SnFeZn7Ti7F48 (P2_1) by ML-r2SCAN0 => max. atomic moment 3.38 μB